Estimates, from a fitted model

For each compound: ML-estimated Young's modulus [GPa]; ML-estimated formation enthalpy [eV/atom]; ML-estimated highest Γ-point phonon frequency [cm⁻¹]; ML-estimated coefficient of thermal conductivity [W/(m K)]
Re0.8Ir0.2 is 530 -0.19 185 47.3
NbTeS is 63 -0.85 382 5.8
Ti0.48Ta0.52C is 528 -0.92 689 41.6